{"compound": "ScHfS₂O₂", "space_group": "R3, No. 146", "method": "ML-r2SCAN meta-GGA", "direction-averaged phonon thermal conductivity of the isotopically pure crystal at room temperature from the Boltzmann transport equation with r2SCAN [W/(m·K)]": 5.6}
{"compound": "Si₂Te₃I₂", "space_group": "P1̄, No. 2", "system": "for T = 300 K", "method": "ML-r2SCAN meta-GGA", "lattice thermal conductivity without isotope scattering [W/(m·K)]": 0.53}
{"compound": "ZrBaTeO₆", "space_group": "P3̄1c, No. 163", "system": "for T = 300 K", "method": "ML-r2SCAN meta-GGA", "lattice thermal conductivity without isotope scattering [W/(m·K)]": 3.9}
{"compound": "NaLiAl2O4", "space_group": "Cmc21", "method": "ML-r2SCAN meta-GGA", "direction-averaged phonon thermal conductivity of the isotopically pure crystal at room temperature from the Boltzmann transport equation with r2SCAN [W/(m·K)]": 8.3}
{"compound": "Li3NbSe4", "space_group": "Pna21", "system": "at 300 K", "method": "ML-r²SCAN+rVV10", "lattice thermal conductivity without isotope scattering [W/(m·K)]": 1.59}
{"compound": "Ca₂GeO₄", "space_group": "P4₂/m, No. 84", "method": "ML-r2SCAN meta-GGA", "direction-averaged phonon thermal conductivity of the isotopically pure crystal at room temperature from the Boltzmann transport equation with r2SCAN [W/(m·K)]": 4.9}
{"compound": "TiY₂S₅", "space_group": "Pnma, No. 62", "system": "for T = 300 K", "method": "ML-r2SCAN meta-GGA", "lattice thermal conductivity without isotope scattering [W/(m·K)]": 3.4}
{"compound": "TiGa₂ZnO₆", "space_group": "P1, No. 1", "system": "for T = 300 K", "method": "ML-r2SCAN meta-GGA", "lattice thermal conductivity without isotope scattering [W/(m·K)]": 5.7}
{"compound": "Al₂NpBa₅S₆O₄", "space_group": "Pmm2, No. 25", "system": "for T = 300 K", "method": "ML-r²SCAN+rVV10", "lattice thermal conductivity without isotope scattering [W/(m·K)]": 2.41}
{"compound": "V₂Mg₂CaO₈", "space_group": "R3̄, No. 148", "system": "for T = 300 K", "method": "ML-r2SCAN meta-GGA", "lattice thermal conductivity without isotope scattering [W/(m·K)]": 3.5}
{"compound": "Cs₂SO₄", "space_group": "Fddd, No. 70", "system": "for T = 300 K", "method": "ML-r2SCAN meta-GGA", "lattice thermal conductivity without isotope scattering [W/(m·K)]": 0.74}
{"compound": "Ruddlesden–Popper FeSr₂O₃F", "system": "for T = 300 K", "method": "ML-r²SCAN+U", "lattice thermal conductivity without isotope scattering [W/(m·K)]": 3.8}
{"compound": "HgCdTb₂Cs₂Te₆", "space_group": "P1̄, No. 2", "system": "for T = 300 K", "method": "ML-r²SCAN+rVV10", "lattice thermal conductivity without isotope scattering [W/(m·K)]": 0.45}
{"compound": "Bi₂Nb₄LiNaO₁₄", "space_group": "P1̄, No. 2", "system": "for T = 300 K", "method": "ML-r2SCAN meta-GGA", "lattice thermal conductivity without isotope scattering [W/(m·K)]": 1.54}
{"compound": "Sn₂Ba₆Ge", "space_group": "P2₁, No. 4", "system": "for T = 300 K", "method": "ML-r2SCAN meta-GGA", "lattice thermal conductivity without isotope scattering [W/(m·K)]": 0.50}
{"compound": "GaTlS₂", "space_group": "Pmn2₁, No. 31", "system": "temperature: 300", "method": "ML-r²SCAN+rVV10", "direction-averaged phonon thermal conductivity of the isotopically pure crystal at room temperature from the Boltzmann transport equation with r2SCAN [W/(m·K)]": 0.91}
{"compound": "WBa₄S₃O₁₆", "space_group": "Pm, No. 6", "system": "temperature: 300", "method": "ML-r2SCAN meta-GGA", "direction-averaged phonon thermal conductivity of the isotopically pure crystal at room temperature from the Boltzmann transport equation with r2SCAN [W/(m·K)]": 0.71}
{"compound": "K₃Sb₇O₉S₃", "space_group": "P6₃, No. 173", "system": "temperature: 300", "method": "ML-r2SCAN meta-GGA", "direction-averaged phonon thermal conductivity of the isotopically pure crystal at room temperature from the Boltzmann transport equation with r2SCAN [W/(m·K)]": 0.53}
{"compound": "PbZrO3", "space_group": "Pnma", "system": "at 300 K", "method": "ML-r²SCAN+U", "lattice thermal conductivity without isotope scattering [W/(m·K)]": 1.86}
{"compound": "BiLiSe₂", "space_group": "Fd3̄m, No. 227", "method": "ML-r²SCAN+rVV10", "direction-averaged phonon thermal conductivity of the isotopically pure crystal at room temperature from the Boltzmann transport equation with r2SCAN [W/(m·K)]": 1.00}
{"compound": "VAg₃Te₄", "space_group": "P4̄3m, No. 215", "system": "for T = 300 K", "method": "ML-r²SCAN+rVV10", "lattice thermal conductivity without isotope scattering [W/(m·K)]": 1.63}
{"compound": "In4GeAs2Te", "space_group": "I-42m", "method": "ML-r²SCAN+rVV10", "direction-averaged phonon thermal conductivity of the isotopically pure crystal at room temperature from the Boltzmann transport equation with r2SCAN [W/(m·K)]": 8.6}
{"compound": "MoNi₃V₂Cl₃O₉", "space_group": "P1̄, No. 2", "system": "for T = 300 K", "method": "ML-r²SCAN+U", "lattice thermal conductivity without isotope scattering [W/(m·K)]": 4.7}
{"compound": "Mg₂Y₄SeO₁₀", "space_group": "P4̄3n, No. 218", "method": "ML-r2SCAN meta-GGA", "direction-averaged phonon thermal conductivity of the isotopically pure crystal at room temperature from the Boltzmann transport equation with r2SCAN [W/(m·K)]": 3.5}
{"compound": "CoCu₂GeSe₄", "space_group": "I4̄, No. 82", "method": "ML-r²SCAN+rVV10", "direction-averaged phonon thermal conductivity of the isotopically pure crystal at room temperature from the Boltzmann transport equation with r2SCAN [W/(m·K)]": 7.6}
{"compound": "Ra2LaSbO6", "space_group": "P-6m2", "system": "temperature: 300", "method": "ML-r2SCAN meta-GGA", "direction-averaged phonon thermal conductivity of the isotopically pure crystal at room temperature from the Boltzmann transport equation with r2SCAN [W/(m·K)]": 1.66}
{"compound": "In₂ZnTe₂S₂", "space_group": "C2, No. 5", "system": "for T = 300 K", "method": "ML-r²SCAN+rVV10", "lattice thermal conductivity without isotope scattering [W/(m·K)]": 4.8}
{"compound": "Ga₃Ge₂TeH₃S₇", "space_group": "I4/m, No. 87", "system": "for T = 300 K", "method": "ML-r²SCAN+rVV10", "lattice thermal conductivity without isotope scattering [W/(m·K)]": 2.23}
{"compound": "MgKAs₂O₇", "space_group": "P1, No. 1", "system": "for T = 300 K", "method": "ML-r2SCAN meta-GGA", "lattice thermal conductivity without isotope scattering [W/(m·K)]": 1.29}
{"compound": "CsMg3SiBi", "space_group": "P4/nmm", "system": "temperature: 300", "method": "ML-r2SCAN meta-GGA", "direction-averaged phonon thermal conductivity of the isotopically pure crystal at room temperature from the Boltzmann transport equation with r2SCAN [W/(m·K)]": 2.61}
{"compound": "NbSnBaN₃", "space_group": "C2, No. 5", "method": "ML-r2SCAN meta-GGA", "direction-averaged phonon thermal conductivity of the isotopically pure crystal at room temperature from the Boltzmann transport equation with r2SCAN [W/(m·K)]": 2.53}
{"compound": "Mn₆O₇F₅", "space_group": "Amm2, No. 38", "system": "for T = 300 K", "method": "ML-r²SCAN+U+rVV10", "lattice thermal conductivity without isotope scattering [W/(m·K)]": 10.9}